Surrogate-model predictions

| Formula | Symmetry | System | Theory | Remark | Result |
|---|---|---|---|---|---|
| BAs | F-43m, #216 | Br_i migration, zinc-blende, charge state -1 | ML-predicted HSE | - | migration barrier 1.6 eV |
| monoclinic HfO2 | - | Hf-site Lu adjacent to Hf-site Mn (Lu_Hf–Mn_Hf) | estimated HSE | - | binding energy (positive if they attract) (Lu_Hf(0) + Mn_Hf(+2) → Lu_Hf–Mn_Hf(+2)) 0.33 eV |
| Ge | - | P on a lattice site adjacent to interstitial Fe (P_Ge–Fe_i) | estimated HSE | shallow levels aren't counted | transition level above valence band (+2/+1) 0.14 eV |
| m-ZrO2 | - | Zr-site In adjacent to Zr-site Sc (In_Zr–Sc_Zr) | ML-predicted HSE | - | binding energy (positive if they attract) (In_Zr(-1) + Sc_Zr(-1) → In_Zr–Sc_Zr(-2)) -0.14 eV |
| anatase TiO2 | - | Ti-site Mg adjacent to interstitial Be (Mg_Ti–Be_i) | estimated HSE | - | binding energy (positive if they attract) (between neutral defects) 5.67 eV |
| CuAu-I ordered In0.5Ga0.5As | P-4m2, #115 | As-site Cl adjacent to In-site Si (Cl_As–Si_In), ordered alloy structure | surrogate HSE | shallow levels aren't counted | transition level above valence band (+2/+1) 0.13 eV |
| zinc-blende SiGe | F-43m | In on Si's site next to N on Si's site, an ordered alloy | surrogate HSE | shallow levels aren't counted | transition level above valence band (-1/-2) 0.99 eV |
| In2O3 | Ia-3 | Mn migration by the vacancy mechanism, bixbyite, on In's site, paired with a vacancy of In, charge +1 | ML-predicted r²SCAN | - | migration barrier 2.89 eV |
| diamond (C) | - | Sc on a lattice site adjacent to a lattice vacancy (Sc_C–Va_C) | estimated HSE | - | binding energy (positive if they attract) (Sc_C(-1) + v_C(-1) → Sc_C–v_C(-2)) 7.33 eV |
| SiC | F-43m, #216 | vacancy-mediated La diffusion on the C sublattice, 3C, charge state +1 | ML-r²SCAN | - | migration barrier 6.59 eV |
| A-type La2O3 | - | La-site Ca adjacent to interstitial Na (Ca_La–Na_i) | ML-estimated HSE | - | binding energy (positive if they attract) (Ca_La(-1) + Na_i(-1) → Ca_La–Na_i(-2)) 0.14 eV |
| ZnSe | - | vacancy-mediated Zr diffusion on the Zn sublattice, charge state -2 | ML-estimated HSE | - | migration barrier 1.72 eV |
| HfZrO4 | Pc | La on Zr's site next to Ti on Zr's site, an ordered alloy | estimated HSE | shallow levels aren't counted | transition level above valence band (+1/0) 0.62 eV |
| hafnon (HfSiO4) | - | Si-site Re adjacent to a Si-on-O antisite (Re_Si–Si_O) | ML-estimated HSE | - | binding energy (positive if they attract) (Re_Si(+2) + Si_O(+4) → Re_Si–Si_O(+6)) -0.69 eV |
| α-quartz SiO2 | P3221 | Ag on Si's site next to Re on Si's site | ML-HSE | - | binding energy (positive if they attract) (Fermi level at the valence band's top) 0.39 eV |
| LaAlO3 | R-3c, #167 | In_i migration, rhombohedral, charge state +1 | ML-HSE | - | migration barrier 1.05 eV |